Surrogate-model predictions for possibly hypothetical materials (not simulated directly)

ML-r2SCAN meta-GGA predicts that Na2PdS2 [Immm] has a r2SCAN-calculated ε_inf of 5.96.
ML-r2SCAN meta-GGA gives K2ScCrSe4 [P2/m] a r2SCAN-calculated ε_inf of 6.55.
ML-r2SCAN+U and HSE06 gives Ni3TeW2O12 [P21/c] an ion-clamped dielectric constant of 4.45.
ML-HSE06 hybrid DFT predicts that Fe₁₀SiH₂Se₂O₂₂ [#15] has an ion-clamped dielectric constant of 4.27.
ML-r2SCAN+rVV10 and HSE06 predicts that MgSnS₃ [#187] has an ion-clamped dielectric constant of 5.83.
ML-r2SCAN meta-GGA predicts that Ba₃PaSb₅O₁₈ [#150] has a r2SCAN-calculated ε_inf of 3.48.
ML-HSE06 hybrid DFT gives SGeTeO₆ [#102] an ion-clamped dielectric constant of 3.98.
ML-HSE06 hybrid DFT predicts that Sr₄OF₆ [#186] has an ion-clamped dielectric constant of 2.26.
ML-r2SCAN meta-GGA gives FrTiNbO5 [Pna21] a r2SCAN-calculated ε_inf of 4.51.
ML-HSE06 hybrid DFT predicts that AlFrSnF₆ [#156] has an ion-clamped dielectric constant of 2.46.
ML-r2SCAN meta-GGA gives Ho₂ScSb₃Te₉ [#160] a r2SCAN-calculated ε_inf of 16.5.
ML-HSE06 hybrid DFT predicts that HgIr₂S₄ [#227] has an ion-clamped dielectric constant of 10.3.
ML-HSE06 hybrid DFT predicts that Bi3Sb2Ir2S5F3 [Pmma] has an ion-clamped dielectric constant of 10.8.
ML-r2SCAN and r2SCAN+rVV10 gives Mg₃Te₂Se [#36] an ion-clamped dielectric constant of 4.76.
ML-r2SCAN+U+rVV10 and HSE06 gives Rb₃V₂Cl₉ [#194] an ion-clamped dielectric constant of 2.94.
ML-HSE06 hybrid DFT gives CaCu₃O₄ [#223] an ion-clamped dielectric constant of 5.59.
ML-r2SCANh gives Ba₃YGa₅N₈ [#186] an ion-clamped dielectric constant of 5.92.
ML-r2SCAN meta-GGA predicts that LiCa₂AlP₂Se [#10] has a r2SCAN-calculated ε_inf of 6.57.
ML-r2SCAN+U and HSE06 predicts that Ca2GdMoO6 [C2/m] has an ion-clamped dielectric constant of 4.43.
ML-r2SCAN+U+rVV10 and HSE06 predicts that Co(NH₃)₂Br₂ [#12] has an ion-clamped dielectric constant of 3.09.
ML-HSE06 hybrid DFT gives LiAlGaSiS₆ [#2] an ion-clamped dielectric constant of 4.62.
ML-r2SCAN meta-GGA gives NaAg₃TiS₄ [#215] a r2SCAN-calculated ε_inf of 4.89.
ML-HSE06 hybrid DFT gives NaScGeTe4 [I-4] an ion-clamped dielectric constant of 7.22.
ML-HSE06, on the structure from r2SCAN+U gives Ba₂Eu₂Cu₂Ti₂O₁₁ [#2] an ion-clamped dielectric constant of 4.78.
ML-HSE06 hybrid DFT gives In2AsS3 [P-1] an ion-clamped dielectric constant of 8.1.
ML-r2SCAN and r2SCAN+rVV10 gives Sc₂Al₂P₂Pd₃S₁₄ [#36] an ion-clamped dielectric constant of 6.57.
ML-r2SCAN+U and HSE06 predicts that Na3CeBr6 [C2] has an ion-clamped dielectric constant of 2.75.
ML-HSE06, on the structure from r2SCAN predicts that Ge(CO3)2 [Pa-3] has an ion-clamped dielectric constant of 2.66.
ML-r2SCAN meta-GGA gives K₆Na₈Th₃Os₂O₁₈ [#129] an ion-clamped dielectric constant of 3.52.
ML-r2SCAN and PBEsol+U gives CdBeTe2 [I-42d] an ion-clamped dielectric constant of 7.88.
ML-HSE06 hybrid DFT gives HgCo₂O₄ [#227] an ion-clamped dielectric constant of 6.41.
ML-r2SCAN meta-GGA predicts that BaMgAg₁₂Te₈ [#8] has a r2SCAN-calculated ε_inf of 11.2.